1. melt-quenched amorphous Hf-Ba-O-N (cation ratio Hf:Ba = 56:44, N/(N+O) = 0.42): ML-r2SCAN+rVV10 (remark: a learned potential made the glass) density 7.35 g cm⁻³
2. melt-quenched amorphous AlTiSrHfOx (Al:Ti:Sr:Hf = 53:25:18:4): ML-r2SCAN+rVV10 (remark: a learned potential made the glass) density 3.85 g cm⁻³
3. melt-quenched amorphous ZnTaWInOx (Zn:Ta:W:In = 62:17:15:6): ML-r2SCAN+rVV10 (remark: a learned potential made the glass) density 6.53 g cm⁻³
4. melt-quenched amorphous Si-Ti-O-N (cation ratio Si:Ti = 69:31, N/(N+O) = 0.29): ML-r2SCAN+rVV10 (remark: a learned potential made the glass) density 2.93 g cm⁻³
5. melt-quenched amorphous HfAlYOx (Hf:Al:Y = 54:32:14): ML-r2SCAN+rVV10 (remark: a learned potential made the glass) density 7.27 g cm⁻³
6. amorphous Sr75Te25 oxide: ML-r2SCAN+rVV10 (remark: a learned potential made the glass) density 4.85 g cm⁻³
7. melt-quenched amorphous SnZnGeSiOx (Sn:Zn:Ge:Si = 42:26:16:16): ML-r2SCAN+rVV10 (remark: a learned potential made the glass) density 5.31 g cm⁻³
8. amorphous Sb15S43Si42: ML-r2SCAN+rVV10 (remark: a learned potential made the glass) density 2.68 g cm⁻³
9. melt-quenched amorphous Ta–Cu–Si (43 at.% Ta, 6 at.% Cu and 51 at.% Si): ML-DFT (r2SCAN) (remark: a learned potential made the glass) density 10.47 g cm⁻³
10. melt-quenched amorphous Zr-Al-O-N (cation ratio Zr:Al = 77:23, N/(N+O) = 0.83): ML-r2SCAN+rVV10 (remark: a learned potential made the glass) density 5.14 g cm⁻³
11. amorphous W84B10Ti6: ML-DFT (r2SCAN) (remark: a learned potential made the glass) density 16.65 g cm⁻³
12. melt-quenched amorphous LaSiOx (La:Si = 57:43): ML-r2SCAN+rVV10 (remark: a learned potential made the glass) density 4.95 g cm⁻³
13. amorphous In47B29Al24 oxide: ML-r2SCAN+rVV10 (remark: a learned potential made the glass) density 4.90 g cm⁻³
14. melt-quenched amorphous Si–As–Se (14 at.% Si, 2 at.% As and 84 at.% Se): ML-r2SCAN+rVV10 (remark: a learned potential made the glass) density 3.85 g cm⁻³
15. melt-quenched amorphous InAlTeZnOx (In:Al:Te:Zn = 42:28:15:15): ML-r2SCAN+rVV10 (remark: a learned potential made the glass) density 5.57 g cm⁻³
16. amorphous Al48Ni28Hf24 oxide: ML-r2SCAN+rVV10 (remark: a learned potential made the glass) density 5.78 g cm⁻³
17. amorphous As29Sb22Se40S9: ML-r2SCAN+rVV10 (remark: a learned potential made the glass) density 4.75 g cm⁻³
18. melt-quenched amorphous Al-Sr-Si-O-N (cation ratio Al:Sr:Si = 36:36:28, N/(N+O) = 0.5): ML-r2SCAN+rVV10 (remark: a learned potential made the glass) density 3.66 g cm⁻³
19. amorphous W40Hf45Ni15: ML-DFT (r2SCAN) (remark: a learned potential made the glass) density 15.23 g cm⁻³
20. melt-quenched amorphous Ge–P–Se–S (2 at.% Ge, 18 at.% P, 31 at.% Se and 49 at.% S): ML-r2SCAN+rVV10 (remark: a learned potential made the glass) density 2.81 g cm⁻³
21. melt-quenched amorphous AlGeZnMgOx (Al:Ge:Zn:Mg = 35:31:25:9): ML-r2SCAN+rVV10 (remark: a learned potential made the glass) density 4.14 g cm⁻³
22. amorphous Sr43B43P14 oxide: ML-r2SCAN+rVV10 (remark: a learned potential made the glass) density 3.50 g cm⁻³
23. melt-quenched amorphous Si-B-Ba-O-N (cation ratio Si:B:Ba = 62:27:11, N/(N+O) = 0.37): ML-r2SCAN+rVV10 (remark: a learned potential made the glass) density 2.86 g cm⁻³
24. melt-quenched amorphous Ga–Ge–Sb (35 at.% Ga, 25 at.% Ge and 40 at.% Sb): ML-r2SCAN+rVV10 (remark: a learned potential made the glass) density 5.68 g cm⁻³